| Formula | Space group | System | Functional | Remark | Result |
|---|---|---|---|---|---|
| LiAc2SbO6 | P21 | - | ML-r2SCAN meta-GGA | - | shear modulus 53 GPa |
| Mg2NdRuO6 | Pc | - | ML-r2SCAN+rVV10, quasi-harmonic to first order | - | αV/3 at 300 K (r2SCAN) 7.6 ppm/°C |
| non-crystalline Si0.47Al0.41Sr0.12O1.53N0.1 | - | - | ML-r2SCAN meta-GGA | a learned potential made the glass | energy of formation -2.94 eV atom⁻¹ |
| non-crystalline Ta2O5-BaO (35.1 mol% Ta2O5, balance BaO) | - | - | ML-r2SCAN meta-GGA | a learned potential made the glass | static dielectric constant 14.0 |
| amorphous Ge54Al46 oxynitride with 13% N | - | - | ML-r2SCAN meta-GGA | a learned potential made the glass | predicted band gap Eg including band-tail states 3.10 eV |
| non-crystalline SiO2-La2O3-SrO (23.3 mol% SrO and 22.7 mol% La2O3, balance SiO2) | - | - | ML-HSE06 hybrid DFT | a learned potential made the glass | predicted band gap Eg including band-tail states 5.52 eV |
| Al3SbTe3 | R3m | antisite aluminum on the tellurium sublattice, in the growth that favours it most | ML-r2SCAN+rVV10 with HSE06 band edges | further charges may be stable | formation energy (EF = Eg/2) 2.57 eV |
| CrNb | Pm-3m | - | ML-PBEsol+SOC | - | resistivity ρ at 300 K 13.2 micro-ohm cm |
| Ti4Zn2O | Fd-3m | - | ML-r2SCAN, quasi-harmonic to first order | - | αV/3 at 300 K (r2SCAN) 9.2 ppm/°C |
| amorphous Si0.7Be0.3O1.7 on a SiGe substrate | - | - | ML-r2SCAN with hybrid band edges | a learned potential made the glass; this method failed a lab check | conduction band offset ΔEc (positive if lower in SiGe) 3.60 eV |
| Re(0001)/NaTaO3(010) stack | - | - | ML-r2SCAN+rVV10 with HSE06 band edges | - | Schottky barrier height for electrons 0.34 eV |
| ordered CaMg3Si1.5Ge0.5O8 | R-3m | - | ML-PBE0 | - | static dielectric constant κ 10.6 |